Predictions of a model fitted to DFT for possibly hypothetical materials (not first-principles results)

- amorphous InGeOx (In:Ge = 52:48): ML-r2SCAN+rVV10 (remark: a learned potential made the glass) ρ 5.72 g/cc
- amorphous La83Sb17 oxynitride with 14% N: ML-r2SCAN+rVV10 (remark: a learned potential made the glass) ρ 6.14 g/cc
- amorphous Ti87Ta13 oxide: ML-r2SCAN+rVV10 (remark: a learned potential made the glass) ρ 4.61 g/cc
- amorphous W–Hf–Ge–B (76 at.% W, 8 at.% Hf, 6 at.% Ge and 10 at.% B): ML-DFT (r2SCAN) (remark: a learned potential made the glass) ρ 16.55 g/cc